Surrogate-model predictions

Formula; Theory; Remark; Work of separation [J/m²]
face-centered cubic Pd(111)/cubic CdSe(111)A; ML-predicted r2SCAN+rVV10; this method failed a lab check: work of separation; 1.8